# Output of a DFT surrogate (not simulated directly)

crystal & space group & functional & remark & minimum lattice contribution to the thermal conductivity [W/(m K)] \\
\hline
TiTaGeC & P-3m1 & ML-r2SCAN meta-GGA & probably metallic, and in good metals electrons carry most of the heat & 1.2 \\
Ba7Sr42Ag3Pd2 & C2/m & ML-r2SCAN meta-GGA & probably metallic, and in good metals electrons carry most of the heat & 0.22 \\
Ag8CaMn4O16Zn3 & P-1 & ML-r2SCAN+U & - & 1.0 \\
Pr4Nd2ZnCu2O12 & C2/c & ML-r2SCAN+U & - & 1.1 \\
CuIn3La3Rh2 & P-62m & ML-r2SCAN meta-GGA & probably metallic, and in good metals electrons carry most of the heat & 0.53 \\
FrAlF4 & P4/mmm & ML-r2SCAN meta-GGA & - & 0.76 \\
NiSi2Yb & Cmcm & ML-r2SCAN meta-GGA & probably metallic, and in good metals electrons carry most of the heat & 1.0 \\
Bi4LaMo7Pd15 & P-1 & ML-r2SCAN meta-GGA & probably metallic, and in good metals electrons carry most of the heat & 0.63 \\
MoNiP2 & P63/mmc & ML-r2SCAN meta-GGA & probably metallic, and in good metals electrons carry most of the heat & 1.5 \\
GeNPSe4SnY8 & P-3m1 & ML-r2SCAN meta-GGA & probably metallic, and in good metals electrons carry most of the heat & 0.77 \\
In2MnO4 & I4_1/amd & ML-r2SCAN+U & - & 1.1 \\
TaGa2Fe3 & P4/mmm & ML-r2SCAN meta-GGA & probably metallic, and in good metals electrons carry most of the heat & 1.0 \\
Ir3Mn3B8 & Pmm2 & ML-r2SCAN meta-GGA & probably metallic, and in good metals electrons carry most of the heat & 1.7 \\
lithium iron(II) chloride (Li2FeCl4) & Cmmm & ML-r2SCAN+U & - & 0.72 \\
Cs4F18Fe3Na3Rb2 & P4/nmm & ML-r2SCAN meta-GGA & - & 0.70 \\
Hg2Sb & I4/mmm & ML-r2SCAN meta-GGA & probably metallic, and in good metals electrons carry most of the heat & 0.27 \\
Bi2GeIr3Ti18 & P6_3/mmc & ML-r2SCAN meta-GGA & probably metallic, and in good metals electrons carry most of the heat & 0.9 \\
Co16In24Sm21Zr3 & C2/m & ML-r2SCAN meta-GGA & probably metallic, and in good metals electrons carry most of the heat & 0.56 \\
GaIrNTh & P4/nmm & ML-r2SCAN meta-GGA & probably metallic, and in good metals electrons carry most of the heat & 0.73 \\
As6Hf4Sb3Ta2 & Pbcm & ML-r2SCAN+rVV10 & probably metallic, and in good metals electrons carry most of the heat & 0.73 \\
Mg2Pt & P-3m1 & ML-r2SCAN+rVV10 & probably metallic, and in good metals electrons carry most of the heat & 0.71 \\
Cu6Pd4Ra3Sb8Sr6 & C2 & ML-r2SCAN+rVV10 & probably metallic, and in good metals electrons carry most of the heat & 0.49 \\
CdIr2S4 & Fd-3m & ML-r2SCAN+rVV10 & - & 0.72 \\
Mn2OTe2 & P6_3/mmc & ML-r2SCAN+rVV10 & probably metallic, and in good metals electrons carry most of the heat & 0.50 \\